Estimates for ideal, clean interfaces

Compound	Method	Remark	Work of separation [J/m²]
AuSn(10-11)/TaNi2(110) stack	ML-r2SCAN+rVV10	-	2.8
Ru4Si3(001)/Ag3Sn(100) stack	ML-r2SCAN+rVV10	-	2.4
tellurium dioxide (101) covered by rhodium(111)	ML-r2SCAN+rVV10	this method failed a lab check: a work of adhesion's change between two substrates	1.2
PaAs2(001)/copper diselenide (101) stack	ML-r2SCAN+rVV10	-	0.9
DyNiSb(100)/silver gallium selenide (101) stack	ML-r2SCAN+rVV10	-	1.7
SmRh(110)/niobium diantimonide (001) stack	ML-r2SCAN+rVV10	-	2.8
cadmium germanium arsenide (100)/calcium sulfide (100) stack	ML-r2SCAN+rVV10	-	0.6
Fm-3m Co2MnSn(111) on P213 CoSi(111)	ML-r2SCAN+rVV10	-	4.5
diiron boride (001)/bismuth iridate (100) stack	ML-r2SCAN+rVV10	-	2.6
PrCd(111)/scandium diboride (10-11) stack	ML-r2SCAN+rVV10	-	2.2
PaAs2(001)/zirconium ditelluride (0001) stack	ML-r2SCAN+rVV10	-	0.4
nickel subsulfide (10-11)/Pd13Te3(100) stack	ML-r2SCAN+rVV10	-	2.2
Sc3InN(100)/ruthenium dioxide (101) stack	ML-r2SCAN+rVV10	-	4.6
titanium monosilicide (210)/zinc oxide (10-10) stack	ML-r2SCAN+rVV10	this method failed a lab check: work of separation	1.9
magnesium oxide (001) covered by strontium(111)	ML-r2SCAN+rVV10	this method failed a lab check: a work of adhesion's change between two substrates	0.3
P-3m1 Ag2F(01-11) on P63/mmc PdTe(10-10)	ML-r2SCAN+rVV10	-	0.9
vanadium aluminum carbide (10-10)/tin(100) stack	ML-r2SCAN+rVV10	-	1.5
molybdenum(110)/AuSn(0001) stack	ML-r2SCAN+rVV10	-	3.3
hexagonal yttrium disilicide (10-11)/Nb3Si(100) stack	ML-r2SCAN+rVV10	-	3.2
LaPt2(111)/zinc(10-10) stack	ML-r2SCAN+rVV10	-	2.5
Ti2GaC(0001)/Hf2Ge(101) stack	ML-r2SCAN+rVV10	-	3.6
HoMg(100)/Nb5Se4(110) stack	ML-r2SCAN+rVV10	-	2
Im-3m Cr(110) on F-43m HoNiSb(110)	ML-r2SCAN+rVV10	this method failed a lab check: work of separation	2.7
NbIr(101)/germanium(100) stack	ML-r2SCAN+rVV10	this method failed a lab check: work of separation	2.6